Surrogate-model predictions

Calculations on an In atom occupying a Hf site paired with substitutional Li on the Hf sublattice in baddeleyite-type HfO2 with surrogate HSE06 (remark: shallow levels aren't counted) yield a E(+1/0) − E_VBM of 0.52 eV.